Machine-learning estimates, not calculations

We ran ML-estimated r2SCAN+rVV10 on the I4₁/amd CaCrO₄(100)/P2₁/m V₂O₅(001) interface and found that its interfacial work of separation is 0.43 J m-2.
When the I4/mcm CuAl₂(211)/P-6m2 WC(11-20) interface is calculated with ML-estimated r2SCAN+rVV10, the interfacial work of separation is 3.61 J m-2.
We ran ML-estimated r2SCAN+rVV10 on the Ccce AuSn₄(001)/Pnma ZrPtGe(001) interface and found that its interfacial work of separation is 2.12 J m-2.
When W(110)/BaWO₄(001) is calculated with ML-estimated r2SCAN+rVV10 (remark: this method failed a lab check: a work of adhesion's change between two substrates), the interfacial work of separation is 1.2 J m-2.